Sc$_3$Zn$_7$CN$_9$ (C2/m)
functional: ML-r2SCAN
static dielectric constant: 20.8

AsAlSe$_3$ (Ama2)
functional: ML-r2SCAN and r2SCAN+rVV10
static dielectric constant: 9.9

CsKO$_2$ (Cmcm)
functional: ML-r2SCAN
static dielectric constant: 8.2

orthorhombic Ca$_2$Sn
functional: ML-r2SCAN
static dielectric constant: 24.2

Cd$_4$CaO$_5$ (R$\bar{3}$m)
functional: ML-PBE0
static dielectric constant: 17.5

MnAgRb2F6 (No. 139)
functional: ML-r2SCAN+U and HSE06
static dielectric constant: 7.5

Sr$_3$Ca$_2$O$_5$ (R$\bar{3}$m)
functional: ML-r2SCAN
static dielectric constant: 16.0

Ca$_2$Zr$_3$O$_8$ (C2/m)
functional: ML-HSEsol
static dielectric constant: 16.9

CaPuSeO$_5$ (C2/c)
functional: ML-r2SCAN+U and HSE06
static dielectric constant: 14.1

Cd3MnTe4 (Pmm2)
functional: ML-r2SCAN and r2SCAN+rVV10
static dielectric constant: 10.0

Hf2Zn2PbO7 (C2)
functional: ML-r2SCAN+U, with HSE06's ε∞
static dielectric constant: 33.0

Al4SmLa3O12 (No. 6)
functional: ML-r2SCAN+U, with HSE06's ε∞
static dielectric constant: 22.8

Y4O4Se3 (Amm2)
functional: ML-r2SCAN
static dielectric constant: 23.6

Sr$_{18}$PtTi$_6$Ge$_2$O$_{36}$ (Fmmm)
functional: ML-r2SCAN
static dielectric constant: 40.1

FrCuSb2S4 (C2/c)
functional: ML-r2SCAN and r2SCAN+rVV10
static dielectric constant: 15.6

AgZn$_3$AlS$_5$ (P1)
functional: ML-r2SCAN
static dielectric constant: 8.3